Surrogate-model predictions

## sinoite (Si2N2O), nearest-neighbour pair of one C atom in place of a host N atom and substitutional Cd on the Si site
ML-predicted HSE06 results
binding energy of the 0 complex: 1.16 eV

## NiSi [Pnma], H on interstitial sites, orthorhombic
surrogate r2SCAN results
energy barrier for diffusion (excluding formation): 0.45 eV

## zinc-blende SiC, nearest-neighbor pair of an extra, interstitial Cr atom and Cl in place of one Si atom
surrogate HSE06 results
remark: shallow levels aren't counted
transition level above valence band (0/-1): 2.21 eV

## In0.5Ga0.5As, with In and Ga in alternate (001) planes (the real alloy is mostly random), first-neighbour pair formed by one Ca atom in place of a host Ga atom and Zn occupying one In site
surrogate HSE06 results
binding energy at E_F = the valence band's top: 0.1 eV

## wurtzite GaN, Fe_Ga-Na_Ga complex
ML-HSE06 results
binding energy evaluated at mid-gap: 0.13 eV

## monoclinic HfO2, O-site N with an adjacent O vacancy, q = -1
ML-predicted r2SCAN results
migration barrier: 3.05 eV

## Hf0.5Zr0.5O2 in hafnia's polar orthorhombic form, with Hf and Zr in alternate (001) planes, Ta on Zr's site next to a vacancy of Zr
surrogate HSE06 results
remark: shallow levels aren't counted
-3/-4 thermodynamic level (from VBM): 5.33 eV

## cubic In2O3, nearest-neighbour configuration of the Sn_In substitutional defect and the B-on-In substitution
estimated HSE06 results
stabilization energy of the pair in B_In(0) + Sn_In(+1) → B_In–Sn_In(+1): 0.07 eV

## zinc-blende ZnS [F-43m], W in place of one Zn atom paired with a S vacancy
ML-estimated HSE06 results
remark: shallow levels aren't counted
transition level for +2/+1 relative to the VBM: 1.28 eV

## zinc-blende InP [F-43m], one Ga atom in place of a host P atom directly beside an interstitial Cu atom
ML-estimated HSE06 results
association energy for Ga_P(0) + Cu_i(+1) → Ga_P–Cu_i(+1): 0.39 eV

## diamond cubic Si, Mn interstitial adjacent to one W atom in place of a host Si atom
ML-estimated HSE06 results
binding energy (positive if they attract) (W_Si(0) + Mn_i(0) → W_Si–Mn_i(0)): 0.99 eV

## C-type yttrium oxide, pair made of a substitutional Hf impurity at the Y site and the vanadium interstitial
ML-HSE06 results
remark: shallow levels aren't counted
transition level above valence band (+3/+2): 3.04 eV

## La2O3 [P-3m1], vacancy-mediated Se diffusion, hexagonal, on O's site, paired with a vacancy of O, charge +2
ML-estimated HSE06 results
rate-limiting migration barrier: 1.69 eV

## YF3, Au on interstitial sites in the -1 charge state, orthorhombic
ML-estimated r2SCAN results
migration barrier: 0.93 eV

## zinc-blende CdTe [F-43m], nearest-neighbor pair of Zr at a Cd site and substitutional Ag on the Cd sublattice
estimated HSE06 results
binding energy (positive if they attract) (between neutral defects): 1.78 eV

## β-Si3N4 [P63/m], substitutional boron on the silicon sublattice paired with antimony in place of one silicon atom
ML-estimated HSE06 results
remark: shallow levels aren't counted
thermodynamic +1/0 level above the valence band: 0.24 eV

## fcc Ag, Sr on Ag moving with a neighbouring V_Ag
ML-estimated r2SCAN results
long-range migration barrier: 1.25 eV

## fluorite CeO2, Cd_Ce substitution paired with interstitial Be
surrogate HSE06 results
binding energy of the neutral pair: 5.8 eV

## wurtzite AlN, Na_i defect and O substituting for N side by side
estimated HSE06 results
neutral binding energy: 2.01 eV

## C, diffusing Y interstitials in the +1 charge state, diamond-cubic
ML-predicted HSE06 results
diffusion barrier: 2.92 eV

## wurtzite ZnO, Cl_O substitution paired with a F_i interstitial
estimated HSE06 results
remark: shallow levels aren't counted
E(+1/0) − E_VBM: 0.07 eV

## rhombohedral LaAlO3, Hf on the La sublattice immediately neighbouring Br substituting for O
estimated HSE06 results
binding energy when E_F lies at mid-gap: 0.28 eV

## β-Ga2O3, Re_i carrying total charge +2
ML-estimated r2SCAN results
energy barrier for diffusion (excluding formation): 1.21 eV

## HfSiO4, Mn atom at an interstitial site [+3], zircon-type
estimated r2SCAN results
kinetic barrier to long-range diffusion: 0.73 eV